Estimates, from a fitted model

For each compound: ML-estimated θ_D [K]; ML-estimated heat of formation [eV/atom]
Fe4As3, 337 -0.19
GaNaS2, 265 -1.18
Li2B2VIrAs2, 345 -0.51
Ca0.6Ba1.4GeO4, 377 -2.87
KMn2Se2, 196 -0.99
Cu5BaAs3, 250 -0.35
HfAsSe, 311 -1.16
Ir3Tm7, 181 -0.77
Ni3Ba2As2O2, 259 -1.34
Fe2Ge, 362 -0.08
SrNiB3, 553 -0.37
Ti3SiGeC3, 672 -0.65
GaLiBa2Ge2, 240 -0.60
SnCo2Yb, 285 -0.35
monoclinic Lu2Te3 (C2/m), 182 -1.46
In0.3Re0.7, 281 0.17
YbTeS, 198 -1.55
Pb3Nb, 125 0.04
Mo0.16W0.84, 388 -0.03
ZrSrSb, 233 -0.86
HoCu6.61Ga5.39, 345 -0.28
Ga2KAs2, 248 -0.53
CuCo2, 413 0.06
ZrVTiTaGd, 212 -0.07